Estimated by a model fitted to DFT

surrogate HSE06 hybrid DFT gives the (P_{Si} + Sc_{Si}) complex in quartz (SiO2) in P3221, No. 154 a binding energy (positive if they attract) (P_Si(+1) + Sc_Si(0) → P_Si–Sc_Si(+1)) of 0.69 eV.
ML-estimated HSE06 hybrid DFT gives the (Fe_{Al} + Li_{Al}) complex in w-AlN (remark: shallow levels aren't counted) a transition level above valence band (-1/-2) of 1.94 eV.
ML-predicted HSE06 hybrid DFT predicts that the (Ag_{Ge} + Cu_{i}) complex in zinc-blende SiGe (an ordered alloy) (remark: shallow levels aren't counted) has a transition level above valence band (-1/-2) of 1.09 eV.
ML-predicted HSE06 hybrid DFT gives the (C_{Ga} + O_{P}) complex in 3C-GaP a binding energy (positive if they attract) (C_Ga(+1) + O_P(0) → C_Ga–O_P(+1)) of 1.28 eV.
surrogate HSE06 hybrid DFT gives C on O's site next to interstitial F in wurtzite ZnO in P63mc a binding energy (positive if they attract) (between neutral defects) of 1.89 eV.
ML-HSE06 hybrid DFT gives the (Cd_{Y} + Ge_{Y}) complex in C-type Y2O3 (remark: shallow levels aren't counted) a transition level above valence band (+1/0) of 0.98 eV.
ML-estimated HSE06 hybrid DFT gives the (F_{Si} + Cl_{i}) complex in 4H-SiC a binding energy (positive if they attract) (between neutral defects) of 4.33 eV.
ML-predicted HSE06 hybrid DFT predicts that Mo on Ga's site next to S on O's site in β-Ga2O3 in C2/m has a binding energy (positive if they attract) (between neutral defects) of 0.06 eV.